Rough figures, taken from calculations and perturbed at random

monoclinic HfO2 [P21/c], single N atom replacing O with one C atom in place of a host O atom as its nearest neighbour / approximate HSE06 (remark: a level of C_O–N_O may be missing) / binding energy (positive if they attract) (between neutral defects): 2.68 eV